Machine-learning estimates, not calculations

According to ML-predicted r2SCAN+rVV10, ScNi2(100) (Fd-3m) on top of Hf2Si(001) (I4/mcm) has an ideal work of separation of 4.32 J/m^2.